ML estimates for possibly hypothetical materials:

Formula; Space group; Functional; Current spin polarisation P [%]
Ta₄Ir; I4/m, no. 87; ML-r²SCAN; -4